# Properties predicted by machine learning for real and hypothetical materials

CuHf(PO4)2 in P21/m
functional: ML-DFT-r2SCAN
formation energy: -2.52 eV/atom